Estimated by a model fitted to DFT

{"formula": "hexagonal La2O3", "sg": "P-3m1", "case": "Sb on La's site next to interstitial C", "xc": "ML-estimated hybrid DFT (HSE06)", "complex binding energy (positive = bound) for (Sb(La)–C(i))^{6+} from Sb(La)^{2+} + C(i)^{4+} [eV]": -0.41}
{"formula": "ordered Hf0.5Zr0.5O2", "sg": "Pc", "case": "Al(Zr)-Li(Hf) associate, long-range-ordered alloy", "xc": "estimated hybrid DFT (HSE06)", "complex binding energy (positive = bound) for (Al(Zr)–Li(Hf))^{-} from Al(Zr)^{-} + Li(Hf)^{0} [eV]": 0.98}
{"formula": "alpha-Al2O3", "sg": "R-3c", "case": "As(O)-H(i) associate", "xc": "ML-estimated hybrid DFT (HSE06)", "complex binding energy (positive = bound) for Fermi level at the conduction band minimum [eV]": -0.06}
{"formula": "monoclinic ZrO2", "sg": "P2_1/c", "case": "interstitial Sb diffusion, q = +1", "xc": "ML-predicted hybrid DFT (HSE06)", "migration barrier [eV]": 2.2}
{"formula": "wurtzite GaN", "sg": "P63mc", "case": "vacancy of N next to interstitial Ga", "xc": "surrogate hybrid DFT (HSE06)", "complex binding energy (positive = bound) for (V(N)–Ga(i))^{0} from V(N)^{-} + Ga(i)^{+} [eV]": 3.38}
{"formula": "AlN", "sg": "P63mc", "case": "Ag migration by the interstitial mechanism, wurtzite, charge 0", "xc": "ML-DFT (r2SCAN)", "migration barrier [eV]": 0.57}
{"formula": "hexagonal BN", "case": "P(N)-H(i) associate", "xc": "ML-hybrid DFT (HSE06)", "complex binding energy (positive = bound) for Fermi level in the middle of the gap [eV]": 1.05}
{"formula": "GeO2", "sg": "P3121", "case": "C migration by the interstitial mechanism, α-quartz, charge +4", "xc": "estimated DFT (r2SCAN)", "migration barrier [eV]": 1.4}
{"formula": "ZrSiO4", "sg": "I4_1/amd", "case": "Ga(Zr)-V(O) associate", "xc": "ML-estimated hybrid DFT (HSE06)", "complex binding energy (positive = bound) for (Ga(Zr)–V(O))^{2-} from Ga(Zr)^{-} + V(O)^{-} [eV]": 1}
{"formula": "HfO2", "sg": "Pca21", "case": "W on Hf's site next to W on Hf's site", "xc": "ML-hybrid DFT (HSE06)", "remark": "shallow levels aren't counted", "(6-/8-) transition level above the valence band [eV]": 5.69}
{"formula": "4H-SiC", "sg": "P63mc", "case": "C on Si's site next to Sn on Si's site", "xc": "ML-predicted hybrid DFT (HSE06)", "complex binding energy (positive = bound) for (C(Si)–Sn(Si))^{0} from C(Si)^{0} + Sn(Si)^{0} [eV]": 0.19}
{"formula": "diamond cubic Si", "sg": "Fd-3m", "case": "interstitial Cl next to interstitial Co", "xc": "estimated hybrid DFT (HSE06)", "complex binding energy (positive = bound) for Fermi level in the middle of the gap [eV]": 0.01}